Surrogate-model predictions

ML-estimated HSE06 predicts that a complex of arsenic at a silicon site and gallium on the silicon site in hafnon, HfSiO4 (remark: shallow levels aren't counted) has a E(+1/0) − E_VBM of 0.5 eV.
ML-predicted HSE06 predicts that As on the O sublattice directly beside Zr substituting for Ge in tetragonal GeO2 (remark: shallow levels aren't counted) has a ε(+5/+3) measured down from the conduction band edge of 2.86 eV.
ML-estimated HSE06 gives the Se-on-N substitution as a nearest neighbour of a single As atom replacing Al in wurtzite AlN a neutral complex dissociation energy of 1.8 eV.
ML-estimated r2SCAN gives Co on interstitial sites, q = +2 in Sc2O3 (bixbyite) a rate-limiting migration barrier of 1.43 eV.
estimated HSE06 gives a nearest-neighbor pair of the Hf vacancy and Re in place of one Hf atom in HfZrO4 [Pc] (an ordered alloy) an association energy for Re_Hf(+3) + v_Hf(0) → Re_Hf–v_Hf(+3) of 0.2 eV.
estimated r2SCAN gives Fe_Si–V_Si pair in CoSi2 [Fm-3m] (fluorite-type) a migration enthalpy of 1.85 eV.
ML-predicted HSE06 predicts that the F_i defect next to Y at a site normally held by Ga in wurtzite GaN has a Fermi-level-dependent binding energy at the conduction band's bottom of 0.76 eV.
surrogate HSE06 gives iron replacing a gallium atom paired with the gallium vacancy in cubic GaAs a Fermi-level-dependent binding energy at the valence band's top of 0.34 eV.
surrogate r2SCAN gives Mn_Zr with a neighbouring V_Zr [-1] in monoclinic ZrO2 a migration barrier of 2.91 eV.
surrogate HSE06 gives a N_i interstitial next to interstitial sodium in diamond cubic Si [Fd-3m] (remark: shallow levels aren't counted) a distance of the +2/+1 level below the conduction band of 1.08 eV.
surrogate HSE06 gives Te replacing an O atom paired with interstitial H in m-HfO2 a binding energy at E_F = the host's own trapped hole's level of -1.62 eV.
ML-predicted HSE06 gives substitutional Li on the Si site with substitutional Ge on the Si site as its nearest neighbour in α-quartz SiO2 an energy released by the reaction Ge_Si(0) + Li_Si(-2) → Ge_Si–Li_Si(-2) of 0.25 eV.
ML-estimated HSE06 predicts that Nb on C's site next to interstitial K in 3C-SiC (remark: shallow levels aren't counted) has a transition level above valence band (+2/0) of 2.23 eV.
ML-predicted HSE06 predicts that a complex of a Nb_C substitution and a C interstitial in diamond has an equilibrium binding energy at the valence band's top of 1.52 eV.
ML-estimated r2SCAN gives interstitial Re atoms with charge +1 in La2O3 [P-3m1] (hexagonal) a migration energy of 1.46 eV.
surrogate HSE06 gives an Ag atom occupying a Sn site paired with Cl replacing an O atom in alpha-SnO a binding energy (positive if they attract) (Ag_Sn(-1) + Cl_O(+1) → Ag_Sn–Cl_O(0)) of 0.54 eV.